Machine-learning estimates, not calculations

A-type La2O3, Li–Sr defect pair (Li_La–Sr_La) / estimated HSE (remark: shallow levels aren't counted) / (-1/-3) transition level above the valence band: 1.52 eV
Al1 N1, I interstitial migration, charge state -1 / ML-r²SCAN / migration barrier: 1.33 eV
tetragonal SnO, Bi interstitial migration, charge state +3 / surrogate r²SCAN / migration barrier: 1.06 eV
Si2N2O (Cmc21), C on N's site next to Ti on Si's site / surrogate HSE (remark: shallow levels aren't counted) / (-1/-2) double acceptor level above the valence band: 5.68 eV
O1 Zn1, Ru interstitial migration, charge state +1 / estimated r²SCAN / migration barrier: 0.85 eV
4H-SiC, Mg–Fe defect pair (Mg_Si–Fe_i) / ML-HSE (remark: shallow levels aren't counted) / (+2/+1) double donor level above the valence band: 0.03 eV
zinc-blende AlAs (F-43m), Li on Al's site next to S on As's site / ML-predicted HSE (remark: shallow levels aren't counted) / (+1/0) donor level below the conduction band: 2.05 eV
monoclinic HfO2 (P21/c), Li on Hf's site next to Ta on Hf's site / ML-predicted HSE (remark: shallow levels aren't counted) / (+1/0) donor level above the valence band: 0.93 eV
HfZrO4 (Pc), Fe migration by the interstitial mechanism, ordered ferroelectric, charge +3 / estimated r²SCAN / migration barrier: 2.39 eV
Hf1 O4 Si1 (I41/amd, no. 141), Na-on-Si substitution neighboring vanadium in an interstitial position / estimated HSE / Eb (Na_Si^{-3} + vanadium_i^{+2} ⇌ (Na_Si-vanadium_i)^{-1}, isolated defects minus complex): 3.33 eV
Al2O3 (R-3c), S migration by the interstitial mechanism, corundum, charge 0 / estimated r²SCAN / migration barrier: 1.5 eV
β-Si3N4 (P63/m, no. 176), Al–O defect pair (Al_Si–O_i) / estimated HSE / Eb (Al_Si^{0} + O_i^{+1} ⇌ (Al_Si-O_i)^{+1}, isolated defects minus complex): 0.81 eV
monoclinic ZrO2 (P21/c, no. 14), Ge-on-Zr substitution neighboring vanadium in an interstitial position / ML-estimated HSE / Eb (Ge_Zr^{0} + vanadium_i^{+3} ⇌ (Ge_Zr-vanadium_i)^{+3}, isolated defects minus complex): 0.84 eV
beta-Ga2O3 (C2/m), Ti on Ga's site next to interstitial Cl / surrogate HSE / Eb (Ti_Ga^{+1} + Cl_i^{0} ⇌ (Ti_Ga-Cl_i)^{+1}, isolated defects minus complex): 0.26 eV
zincblende SiGe (F-43m, no. 216), O–Sn defect pair (O_Si–Sn_Ge), an ordered alloy / ML-estimated HSE / Eb (O_Si^{+1} + Sn_Ge^{0} ⇌ (O_Si-Sn_Ge)^{+1}, isolated defects minus complex): 0.58 eV
InGaZnO4 (P2/m), Ca on Zn's site next to Si on Zn's site, an ordered alloy / ML-HSE / Eb (neutral defects, isolated defects minus complex): 0.16 eV